Estimates, from a fitted model

Columns: ML-estimated forbidden gap [eV]; ML-estimated volume per atom V₀ [Å³/atom]
Co0.96Sb0.04O (space group R-3m), 2.72 9.8
TiSrSi2O7 (space group C2), 4.35 12.4
Cr3Ca3SbF3 (space group C2/m), 1.07 17.6
CuAl0.32Ga0.68Te2, 1.47 27
Cd0.97Zn0.03Te, 1.52 33
Fe2WO5, 1.90 11.3
Bi0.99Sb0.01TeBr, 0.56 34
Zn2Ag2Se3, 1.41 22
Ba7.6Ca0.4B12Al10O41, 5.53 13.7
BaZrS2.76Se0.24, 1.70 25
Mg2GeS4, 3.15 20
Ag2ZnGeTe2.8O1.2, 1.01 25
LiCeN0.04P3.96O12, 4.44 12.8
MnV1.84Ta0.16O4, 1.49 11.1
Ga0.97In0.03Se, 2.06 24
KS9Tb4YZn, 2.61 23
BiNaGeS4, 1.89 24
CsTm(SeO4)2, 4.84 16.7
NiB2(SO)2, 2.27 12.1
FeVS2O8, 2.53 12.2
Cu3NbS3.77Se0.23, 2.53 20
Cs3Se4, 1.44 39
Ni0.8Co0.2CO3, 3.87 9.4
Y0.05Zn0.95Rh2O4, 2.12 11.1
Tl2ZrTe3, 0.32 32
In3AgSnSe7, 1.23 27
Na4K3B7O14, 5.70 12.2
Zn4CdSeS4, 2.97 21
PrMg3As3 (space group P63/mmc), 0.89 24
Ga2Se2O, 2.67 22
Ag2LaCsSe3, 2.07 29
CsSnCl0.7Br2.3, 2.05 38